ML estimates for real and hypothetical materials (not calculations):

[ML-HSE06] Bi2Te3 [C2/m], C on Te's site (remark: further charges may be stable): (1-/0) charge transition level above the VBM = 0.30 eV
[ML-r²SCAN+rVV10] amorphous tellurium oxynitride (TeO0.762N0.825) (remark: a learned potential made the glass): modulus of elasticity in tension = 38.4 GPa
[ML-r2SCAN] Tl4SnSe4 [Pa-3]: ε_∞ = 9.6
[ML-r2SCAN] interface between Pt3Hf and Al2O3 (remark: a learned potential made the glass; this method failed a lab check): effective work function = 4.83 eV
[ML-HSE06] SbCuMgS3 [P21/m], (100) slab, from the bulk band edges: ionisation energy = 5.15 eV
[an ML model of the study of a defect (r²SCAN, against HSE06's band edges)] Sn2Ag3Ge3P6 [I-43m], H interstitial defect (remark: further charges may be stable): defect formation energy (DFE) with E_F at the center of the band gap, under defect-favoring growth conditions = 1.62 eV
[ML-r²SCAN+rVV10] anti-rutile-structured Ti2N(111)–Rh(111) interface (remark: this method failed a lab check): interfacial work of separation = 4.36 J m-2
[ML-r2SCAN] K2CrGa2H5N2 [P-1]: electron effective mass m* = 1.40 m_0
[ML-r²SCAN+rVV10 with HSE06 band edges] barium titanium sulfide Ba3TiS5 [I4/mcm], substitutional Sr impurity at the Ba site, in the growth regime where the defect forms most readily (remark: further charges may be stable): formation energy (E_F = E_g/2) = 0.10 eV
[ML-r²SCAN+U+rVV10] SbI3 [C2/m], evaluated at temperature T = 300 K: κ_lat without phonon-isotope scattering = 0.64 W m⁻¹ K⁻¹
[ML-r2SCAN] Sr4Fe2Sn8Rh intermetallic [P-1]: estimated electronic band gap = 0.00 eV
[ML-r²SCAN+rVV10] lutetium magnesium titanium hydride LuMgTiH7 [P3m1], neutral missing Ti atom, Ti-rich: formation energy E_f = 2.86 eV
[ML-r²SCAN+rVV10 with HSE06 band edges] film of Pb2O3(10-1) [P21/c] on Ge(100) [Fd-3m]: valence band step from the substrate to the film = -1.56 eV
[an ML model of a dielectric-dependent hybrid + SOC] PbHfO3/Ba0.5Pb0.5Zr0.5Ge0.5O3 heterostructure, pseudomorphic on PbZr0.25Ti0.75O3(001) (remark: this method failed a lab check): conduction band step from the first layer to the second layer = 0.85 eV
[ML-HSE06 + SOC] In0.0625Al0.5Ga0.4375As/In0.25Al0.75As0.25Sb0.75 heterostructure, pseudomorphic on AlAs0.375Sb0.625(001) (remark: this method failed a lab check): valence band step from the second layer to the first layer = -0.38 eV
[ML-r²SCAN+rVV10] scandium gallium nitride Sc6GaN6 [P4/nmm], (110) slab: specific surface energy = 1.44 J m-2